Estimates, from a fitted model

Columns: ML-estimated bulk modulus K [GPa]; ML-estimated formation enthalpy [eV/atom]; ML-estimated thermal conductivity [W/(m K)]; ML-estimated Young's modulus [GPa]; ML-estimated highest optical phonon frequency [THz]
Ba₂TiFe₄Si₄C: 90 -0.46 2.7 150 16.3
P2/c GaNbSe4: 35 -0.78 1.7 51 9.67
MoMn₂ intermetallic: 190 -0.05 10 250 9.74
hexagonal calcium gallium aluminum germanide CaGa₀.₉₉Al₀.₀₁Ge (No. 194): 53 -0.53 6.2 77 8.35
barium lanthanum iron oxide Ba₀.₄₇La₀.₅₃FeO₂.₈₃₃: 140 -2.65 3.7 190 20.2
orthorhombic CaZrO₀.₆₂S₂.₃₈ (No. 62): 80 -2.37 2.0 100 15.5
nickel rhenium hydride NiReH₉: 28 0.09 3.2 46 67.5
Ge₃Pd₇: 160 -0.52 20 120 7.52
Ru4As3: 190 -0.26 5.4 200 9.48
LaIn: 49 -0.59 13 56 3.54
NdPd2Pb: 90 -0.77 11 62 4.83
copper sulfide Cu₃S: 90 -0.15 4.9 90 9.85
neodymium ruthenium sulfide Nd₂Ru₂S₇: 100 -1.34 2.5 120 11.8
Fe1.66Mg0.34SiO4: 150 -2.37 2.9 150 29.1
lithium copper silver oxide LiCu₂Ag₃O₆: 90 -0.56 2.4 69 18.8
Ce₃In₃Fe₀.₀₈Ru₁.₉₂ intermetallic: 70 -0.55 1.8 77 6.33